YFeAs2O6 (space group P-31c), (0001) surface
functional: ML-r2SCAN+U
surface energy γ: 0.09 J m⁻²

Fe2TaSi (space group I4/mmm), (112) surface
functional: ML-r2SCAN+rVV10
surface energy γ: 2.42 J m⁻²

ordered Ga0.75In0.25Sb (space group I-42m), (001) surface
functional: ML-r2SCAN
surface energy γ: 0.64 J m⁻²

InCu3 (space group Pm-3m), (111) surface
functional: ML-r2SCAN
surface energy γ: 1.01 J m⁻²

Sr2MnRhO5 (space group P-4), (101) surface
functional: ML-r2SCAN+U+rVV10
surface energy γ: 1.34 J m⁻²

Ti14V7Zn15Rh3 (space group P-3m1), (0001) surface
functional: ML-r2SCAN+rVV10
surface energy γ: 2.06 J m⁻²

B12H10 (space group P2_1/c), (001) surface
functional: ML-r2SCAN+rVV10
surface energy γ: 0.13 J m⁻²

Ca2VTeO6 (space group P2_1/c), (011) surface
functional: ML-r2SCAN
surface energy γ: 0.90 J m⁻²

TiV8 (space group P4/nmm), (100) surface
functional: ML-r2SCAN+rVV10
surface energy γ: 2.57 J m⁻²

Na6Si2Se7 (space group C2/c), (100) surface
functional: ML-r2SCAN
surface energy γ: 0.26 J m⁻²

Ni3Zn5 (space group Cmmm), (221) surface
functional: ML-r2SCAN
surface energy γ: 1.42 J m⁻²

CaYCu2Si2 (space group P4/mmm), (101) surface
functional: ML-r2SCAN+rVV10
surface energy γ: 1.48 J m⁻²